| Formula | Space group | Theory | Elastic stiffness C33 [GPa] |
|---|---|---|---|
| TlRbS5 | No. 8 | ML-DFT-r2SCAN | 28 |
| C20K18CdBr2O10 | No. 2 | ML-r2SCAN+rVV10 | 51 |
| Co2SbO5H | No. 58 | ML-r2SCAN+U | 221 |
| GaIr4Sr2Ge3 | No. 115 | ML-DFT-r2SCAN | 198 |